ML-r2SCAN+U gives trigonal FrUP$_{2}$O$_{8}$ (P$\bar{3}$m1, no. 164) a hole mass of 11 m_e.
ML-HSE06+SOC predicts that the Zn$_{x}$Cd$_{1-x}$Te (x = 0.1875)–Hg$_{0.3125}$Cd$_{0.6875}$S$_{0.0625}$Te$_{0.9375}$ heterointerface on a (001) CdTe substrate (remark: this method failed a lab check) has an electron barrier from the first layer into the second of -0.5 eV.
ML-r2SCAN with HSE06 band edges gives PdCoO$_{2}$ deposited on Si(111) (remark: this method failed a lab check) an electron barrier of 0.2 eV.
ML-r2SCAN+U predicts that monoclinic PdScSnF$_{6}$ (C2, no. 5) has a mean electron effective mass of 11 electron masses.